Read every value below as a machine-learned estimate of what the stated method would give, not as a calculation or measurement. Some random noise has been added.

For the interfacial work of separation for rock salt-type NbC(001) coated with Sn(100), with 7.3 atoms/nm² of Al at the boundary (remark: not checked against measurements), the ML-predicted r2SCAN value is about 1.3 J/m2.
In the case of the Cu(111)/TiSi-ended Mn5Si3-type Ti5Si3(10-11) boundary decorated with Zr at 1/3 monolayer coverage (remark: this method has passed no lab check, and failed one on pairs that react), the work of separation after relaxation from ML-predicted r2SCAN+rVV10 is about 3.26 J/m2.
[ML-predicted r2SCAN+rVV10] The work of adhesion (energy per area to part the interface into relaxed surfaces, leaving the impurity where the energy is lower) for Sb(0001) on β-gallia-type Al2O3(100) with Si at 10.2 atoms per nm² between them (remark: this method failed a lab check: a work of adhesion's change between two substrates) is 0.3 J/m².
Using ML-predicted r2SCAN, we find that the relaxed separation energy per unit area for Ni(001) on MgO(001) (rock salt structure) with N at 1/2 monolayer coverage between them (remark: not checked against measurements) is 0.4 J/m2.
[ML-predicted r2SCAN+rVV10] The relaxed work of adhesion for the Al(001)/TiO2(110) (rutile structure) stack with 1 ML of C between the layers (remark: this method failed a lab check: a work of adhesion's change between two substrates) is about 1.2 J/m².
Within ML-predicted r2SCAN+rVV10, the relaxed work of adhesion for an overlayer of Ir(111) on β-YF3-type YF3(111) with Zr impurities at 5.0e14 cm⁻² at the buried interface (remark: this method failed a lab check: a work of adhesion's change between two substrates) comes to 1.34 J/m².
ML-predicted r2SCAN relaxed separation energy per unit area for an overlayer of Ir(111) on B-type pentoxide-type Ta2O5(111) with Cl at a dose of 4.0e14 cm^-2 at the buried interface (remark: not checked against measurements): 0.2 J/m2.
Next is an interface holding a sheet density of 5.3e14 C atoms per cm² between Bi(0001) and wurtzite-type GaN(10-10) (remark: not checked against measurements), where ML-predicted r2SCAN puts the work of separation at 0.2 J/m2.
In this work, the interfacial work of separation for Mo(110) on β-gallia-type Ga2O3(100) with N at 0.70 monolayer coverage between them (remark: this method failed a lab check: a work of adhesion's change between two substrates) at the ML-predicted r2SCAN+rVV10 level is 1.2 J/m2.
ML-predicted r2SCAN+rVV10 puts the relaxed separation work (lower of the values for leaving the impurity on the film or on the substrate) for Mo(110) in contact with TaN-ended Ta2N(11-21) (ε-Fe2N structure) across an interface containing a sheet density of 4.9e14 H atoms per cm² (remark: this method has passed no lab check, and failed one on pairs that react) at about 3.94 J/m2.
System: an overlayer of Pd(001) on Pd-ended PdCoO2(0001) (delafossite structure) with 1.2e15 atoms/cm² of S at the buried interface (remark: this method has passed no lab check, and failed one on pairs that react); functional: ML-predicted r2SCAN+rVV10; relaxed work of separation: 2.2 J/m².
When Nb(110) bonded to niobium monoxide-type NbO(110) with Cl at an areal density of 13.0 nm^-2 in between (remark: not checked against measurements) is treated with ML-predicted r2SCAN, the relaxed work of adhesion is 1.42 J/m2.
Note on the interface between AgMg(110) and rhombohedral MoB2-type MoB2(10-14) containing a sheet density of 4.3e14 C atoms per cm² (remark: this method has passed no lab check, and failed one on pairs that react): relaxed work of separation (impurity left on the energetically preferred surface) with ML-predicted r2SCAN+rVV10 is about 2.5 J/m².
We consider TiN(001) on quartz-type SiO2(0001) with N at a coverage of 0.46 ML between them (remark: this method failed a lab check: a work of adhesion's change between two substrates), for which the ML-predicted r2SCAN+rVV10 interfacial work of separation is 0.23 J/m2.
